Surrogate-model predictions for materials that may not exist (not calculations):

Crystal; Space group; Case; Method; Remark; Result
triclinic La₅Mo₂O₁₂; P1, no. 1; -; ML-r2SCAN+U, with HSE06's ε∞; -; static dielectric constant 19.2
SrB2C2; I4/mcm; Ge on B's site; ML-r2SCAN with HSE06 band edges; further charges may be stable; transition level above valence band (+1/0) 0.95 eV
interface between crystalline Zr₃WC₄ and a-HfO₂; -; -; ML-r2SCAN meta-GGA; a learned potential made the glass; unrelaxed work of separation 1.79 J/m²
ZrTi2InN; P4/mmm; (112) surface; ML-r2SCAN meta-GGA; -; surface energy 1.82 J/m2
C4H7SrO2; P21/c; -; ML-r2SCAN+rVV10; -; shear modulus 12.4 GPa
La(001) on B-ended Ta2B(001) (CuAl2 structure); -; -; ML-r2SCAN+rVV10; this method failed a lab check; work of separation 2.87 J/m²
Ga in W at 550 K; -; -; ML-r2SCAN meta-GGA; -; free energy of segregation to grain boundaries -1.01 eV
KBaHf6N9; P312; (11-22) surface; ML-r2SCAN meta-GGA; -; ionization potential 3.51 eV
cubic Sc₂Hg₂O; Fd-3m, no. 227; -; ML-GGA-PBEsol; -; resistivity at 300 K 54 μΩ cm
triclinic V₈Au; P-1, no. 2; (11-1) face; ML-r2SCAN meta-GGA; -; work function 3.84 eV
glassy MgO/Y₂O₃-doped SiO₂ (8.6 mol% MgO and 7 mol% Y₂O₃); -; -; an ML model of a learned potential; -; density 2.60 g/cm³
MgGa2GeN4; I-42m; -; ML-r2SCAN, quasi-harmonic to first order; -; mean linear thermal expansion at 300 K by r2SCAN 4.0 10⁻⁶/K
orthorhombic BiCuSF₂; Cmcm, no. 63; (130) face, from the bulk band edges; ML-HSE06 hybrid DFT; -; ionization potential 5.44 eV
tetragonal CeZr₂N₃; I4/mmm, no. 139; -; ML-r2SCAN meta-GGA; -; shear modulus 121 GPa
Na3Zr4Mo2N3O15; P1; -; ML-r2SCAN meta-GGA; -; static dielectric constant 13.2
tetragonal NbRu; -; (112) face; ML-r2SCAN meta-GGA; -; surface energy 2.36 J/m2
Zr(0001)/BaWO₄(001) (scheelite structure); -; -; ML-r2SCAN+rVV10 with HSE06 band edges; -; electron barrier 1.33 eV
melt-quenched amorphous Al₆₃Nb₃₇; -; -; ML-r2SCAN meta-GGA; a learned potential made the glass; formation energy -0.13 eV/atom
TiNi₂Ga contact on 4H-SiC(000-1); -; -; ML-r2SCAN meta-GGA; -; interface energy 1.66 J/m²
rhombohedral Mn₂HfSnO₆; R3, no. 146; -; ML-r2SCAN+U; -; electron effective mass 0.39 m_e
trigonal Hf₅Sc₂PC₄N; P-3m1, no. 164; (10-13) face; ML-r2SCAN meta-GGA; -; adsorption energy of H by r2SCAN -1.28 eV
amorphous Si46Y35Al10Ta9 oxide; -; -; ML-r2SCAN meta-GGA; a learned potential made the glass; formation energy -3.25 eV/atom
amorphous Hf47Si32P21 oxynitride with 90% N; -; -; ML-r2SCAN+rVV10; a learned potential made the glass; density 6.73 g/cm³
hexagonal Hf₃Fe₁₀Si₂Ir₇Au₃; P-62m, no. 189; -; ML-r2SCAN meta-GGA; -; predicted band gap 0.00 eV